Task: estimate the ML-r²SCAN result for Ge2Pd2Ga in C2/c.
Answer: G-modulus 31.7 GPa

Q: What does ML-r²SCAN+rVV10 give for bilayer CoI2 (remark: this method failed a lab check)?
A: The work of separation is 0.217 J m⁻².

Task: estimate the ML-r²SCAN result for EuZr4GaS9 in #164.
Answer: plasma energy 1.48 eV

Task: estimate the ML model of the study of adsorption in HSE06+D4 (starting from r²SCAN's structures) result for the OsB3(10-10) surface in #187.
Answer: E_ads of OH (HSE06+D4) -1.11 eV

Task: estimate the ML-r²SCAN with HSE06 band edges result for Nb on Hf's site in Cu2HfTe2Se in C2/m (remark: further charges may be stable).
Answer: trap level Et − Ev (0/-) 0.80 eV

Task: estimate the ML-r²SCAN+rVV10 with HSE06 band edges result for a film of cubic NbN(100) on tetragonal AlGaAs2(112) [zincblende (110)] (remark: this method failed a lab check).
Answer: n-SBH 1.15 eV

Task: estimate the ML-r²SCAN+rVV10 with HSE06 band edges result for the interface between Bi(0001) and CdF2(111) (fluorite structure).
Answer: n-SBH 0.45 eV

Task: estimate the ML-r²SCAN with HSE06's shift result for a-Hf20.4Ta8.6Si2.9O68.1 (remark: a learned potential made the glass; this method failed a lab check).
Answer: estimated optical band gap (Tauc) 5.00 eV

Task: estimate the ML-r²SCAN with HSE06 band edges result for vanadium substituting for selenium in Sc4SeS5 in #12 (remark: further charges may be stable).
Answer: trap level Et − Ev (0/-) 0.96 eV

Q: What does ML-HSE06 with spin-orbit coupling where it matters, averaged at 300 K, over all directions give for Zn3CdSe4 in Pmc21?
A: The HSE06 mean hole effective mass mh* is 0.74 m₀.

Q: What does ML-HSE give for the (0001) surface of BaTi(PO4)2 in P-3m1 (from the bulk band edges)?
A: The VBM depth below vacuum is 5.84 eV.

Task: estimate the ML-r²SCAN with HSE06 band edges result for H on C's site in C8H11N5 in P-1 (remark: further charges may be stable).
Answer: trap level Et − Ev (+/0) 1.03 eV

Q: What does ML-HSE06 + spin-orbit coupling give for the Al0.6875In0.3125As/In0.5Al0.5As0.5P0.5 interface, pseudomorphic on In0.625Al0.375As(110) (remark: this method failed a lab check)?
A: The band offset CBM(In0.5Al0.5As0.5P0.5) − CBM(In0.3125Al0.6875As) is -0.08 eV.

Task: estimate the ML-r²SCAN+rVV10 result for the sodium calcium phosphate(100) surface in #62.
Answer: VBM depth below vacuum 4.83 eV

Q: What does ML-HSE give for Ca15TcSe16S8 in #2?
A: The estimated band-gap energy is 1.71 eV.

Task: estimate the ML-r²SCAN+rVV10 result for the Ra8Bi4ONi2(21-30) surface in #186 (from the bulk band edges).
Answer: VBM depth below vacuum 2.72 eV

Task: estimate the ML-r²SCAN result for amorphous SiO2 covered by largely disordered IrPb (remark: a learned potential made the glass).
Answer: unrelaxed work of adhesion 0.19 J m⁻²

Task: estimate the ML-r²SCAN+rVV10 result for cubic AgSbF6(100) covered by GaSe(0001) (P63/mmc) (remark: this method failed a lab check).
Answer: work of separation 0.28 J m⁻²

Task: estimate the ML-r²SCAN result for Zr6Mn3ZnPt8 in #123.
Answer: G-modulus 58 GPa

Q: What does ML-r²SCAN give for RhTi4Ni5 in P4/mmm?
A: The E_f is -0.41 eV per atom.

Task: estimate the ML-HSE result for KSF5 in Cc.
Answer: estimated band-gap energy 6.92 eV

Q: What does ML-r²SCAN with hybrid band edges give for amorphous Hf0.2Si0.8O2 on a MoS2 monolayer substrate (remark: a learned potential made the glass; this method failed a lab check)?
A: The conduction band offset (barrier for electrons) is 2.96 eV.

Task: estimate the ML-HSE06 + spin-orbit coupling result for the Mg0.875Hg0.125S/Al0.625In0.375P interface, pseudomorphic on GaAs0.25P0.75(110) (remark: this method failed a lab check).
Answer: band offset CBM(In0.375Al0.625P) − CBM(Hg0.125Mg0.875S) -0.08 eV

Q: What does ML-r²SCAN give for the La3Y2In(011) surface in #2?
A: The vacuum work function is 2.93 eV.

Task: estimate the ML-r²SCAN result for the PtSbTe3(0001) surface in #166.
Answer: vacuum work function 4.75 eV

Q: What does ML-G0W0 with spin-orbit coupling give for paraelectric lead bismuth niobate?
A: The estimated band-gap energy is 2.55 eV.

Task: estimate the ML-r²SCAN result for the Ta4Re3C4(001) surface in #139.
Answer: r²SCAN adsorption energy of CH3 0.39 eV

Q: What does ML-r²SCAN+rVV10 give for SrMg3Zn12S16 in #217 (evaluated at temperature T = 300 K)?
A: The isotopically pure lattice thermal conductivity is 8.0 W/(m·K).

Task: estimate the ML-r²SCAN on a learned potential's paths result for Co migration by the vacancy mechanism in MgNbCo3Cu2 in P-62m (path: the easiest).
Answer: diffusion energy barrier 1.14 eV

Q: What does ML-r²SCAN+rVV10 give for amorphous Ba51Mg49 oxide (remark: a learned potential made the glass)?
A: The mass density ρm is 4.64 g/cm³.

Q: What does ML-r²SCAN give for Ta4CuSi in #97?
A: The G-modulus is 134 GPa.

Task: estimate the ML-HSE result for the H_i defect in stannite-type Cu2CdGeTe4 (remark: further charges may be stable).
Answer: trap level Et − Ev (+/0) 0.59 eV